Output of a DFT surrogate for known or invented materials (not first-principles results).

With ML-DD-r2SCANH, we obtain for BaGaSiN₃ [Cc] a DD-r²SCANH E_g(min. direct) − E_g(fundamental) of 0.118 eV.

Calculations on CsLaTe₂O₈ [C2/c] with ML-DD-r2SCANH with spin-orbit coupling yield a DD-r²SCANH E_g(min. direct) − E_g(fundamental) of 0.032 eV.

With ML-DD-r2SCANH with spin-orbit coupling, we obtain for AgMgScSe3 [R3m] a DD-r²SCANH E_g(min. direct) − E_g(fundamental) of 0.554 eV.

Calculations on Sr₂Mg₂Se₅ [Pnma] with ML-DD-r2SCANH with spin-orbit coupling yield a DD-r²SCANH E_g(min. direct) − E_g(fundamental) of 0.016 eV.

Calculations on Mg₃TeSe₂ [Cmc2₁] with ML-DD-r2SCANH with spin-orbit coupling yield a DD-r²SCANH E_g(min. direct) − E_g(fundamental) of 0.000 eV.

With ML-DD-r2SCANH with spin-orbit coupling, we obtain for K₃ReO₄ [P2₁/c] a DD-r²SCANH E_g(min. direct) − E_g(fundamental) of 0.030 eV.

Calculations on Cu2CdSiS4 [I-42m] with ML-DD-r2SCANH with spin-orbit coupling yield a DD-r²SCANH E_g(min. direct) − E_g(fundamental) of 0.000 eV.

With ML-DD-r2SCANH with spin-orbit coupling, we obtain for Ca₉As₂PbS₈ [Pnma] a DD-r²SCANH E_g(min. direct) − E_g(fundamental) of 0.011 eV.

With ML-DD-r2SCANH with spin-orbit coupling, we obtain for CdSc2O4 [Fd-3m] a DD-r²SCANH E_g(min. direct) − E_g(fundamental) of 0.000 eV.

With ML-DD-r2SCANH with spin-orbit coupling, we obtain for KUBS₄ [P2₁/m] a DD-r²SCANH E_g(min. direct) − E_g(fundamental) of 0.054 eV.

With ML-DD-r2SCANH with spin-orbit coupling, we obtain for Na₃YBi₃B₂N₇ [C2] a DD-r²SCANH E_g(min. direct) − E_g(fundamental) of 0.250 eV.

Calculations on Ba₄Sb₂Se [I-42d] with ML-DD-r2SCANH with spin-orbit coupling yield a DD-r²SCANH E_g(min. direct) − E_g(fundamental) of 0.000 eV.

With ML-DD-r2SCANH with spin-orbit coupling, we obtain for YZnInSe₃ [Pnma] a DD-r²SCANH E_g(min. direct) − E_g(fundamental) of 0.078 eV.

Calculations on AlInB₆Sb₈ [Pnc2] with ML-DD-r2SCANH with spin-orbit coupling yield a DD-r²SCANH E_g(min. direct) − E_g(fundamental) of 0.123 eV.

With ML-DD-r2SCANH with spin-orbit coupling, we obtain for Li₃NbS₄ [I-43m] a DD-r²SCANH E_g(min. direct) − E_g(fundamental) of 0.016 eV.

Calculations on Mg₂InSbSe₂ [Immm] with ML-DD-r2SCANH with spin-orbit coupling yield a DD-r²SCANH E_g(min. direct) − E_g(fundamental) of 0.220 eV.

With ML-DD-r2SCANH with spin-orbit coupling, we obtain for Bi₆PoO₁₂ [R-3] a DD-r²SCANH E_g(min. direct) − E_g(fundamental) of 0.227 eV.

Calculations on Ca₄Al₂Sn₂O₁₁ [C2] with ML-DD-r2SCANH yield a DD-r²SCANH E_g(min. direct) − E_g(fundamental) of 0.017 eV.

With ML-DD-r2SCANH with spin-orbit coupling, we obtain for AgCuZnSiSe₄ [I-4] a DD-r²SCANH E_g(min. direct) − E_g(fundamental) of 0.002 eV.

Calculations on Al₄As₂O₉ [P1] with ML-DD-r2SCANH with spin-orbit coupling yield a DD-r²SCANH E_g(min. direct) − E_g(fundamental) of 0.194 eV.

With ML-DD-r2SCANH, we obtain for K2Sn6O13 [C2/m] a DD-r²SCANH E_g(min. direct) − E_g(fundamental) of 0.037 eV.

With ML-DD-r2SCANH with spin-orbit coupling, we obtain for Mg₂HgZnS₄ [Pmn2₁] a DD-r²SCANH E_g(min. direct) − E_g(fundamental) of 0.000 eV.

With ML-DD-r2SCANH with spin-orbit coupling, we obtain for BaGa2Se4 [Cccm] a DD-r²SCANH E_g(min. direct) − E_g(fundamental) of 0.179 eV.

Calculations on Sc₇TiMn₈I₈O₄₈ [P-31c] with ML-DD-r2SCANH with spin-orbit coupling yield a DD-r²SCANH E_g(min. direct) − E_g(fundamental) of 0.018 eV.

With ML-DD-r2SCANH with spin-orbit coupling, we obtain for LuAl₉Si₁₆O₅₁ [Pc] a DD-r²SCANH E_g(min. direct) − E_g(fundamental) of 0.014 eV.

Calculations on VON [Cmcm] with ML-DD-r2SCANH yield a DD-r²SCANH E_g(min. direct) − E_g(fundamental) of 0.109 eV.

Calculations on CeRhS3 [Pnma] with ML-DD-r2SCANH yield a DD-r²SCANH E_g(min. direct) − E_g(fundamental) of 0.046 eV.

With ML-DD-r2SCANH with spin-orbit coupling, we obtain for CH₅MnO₄P [Pnma] a DD-r²SCANH E_g(min. direct) − E_g(fundamental) of 0.018 eV.

With ML-DD-r2SCANH with spin-orbit coupling, we obtain for BaCuSbSe3 [Pbam] a DD-r²SCANH E_g(min. direct) − E_g(fundamental) of 0.097 eV.

With ML-DD-r2SCANH with spin-orbit coupling, we obtain for NaLi₇Be₄F₁₆ [Pbca] a DD-r²SCANH E_g(min. direct) − E_g(fundamental) of 0.000 eV.

With ML-DD-r2SCANH with spin-orbit coupling, we obtain for CdBrF [Pnma] a DD-r²SCANH E_g(min. direct) − E_g(fundamental) of 0.000 eV.

Calculations on FrNaOS₃ [P2₁3] with ML-DD-r2SCANH with spin-orbit coupling yield a DD-r²SCANH E_g(min. direct) − E_g(fundamental) of 0.016 eV.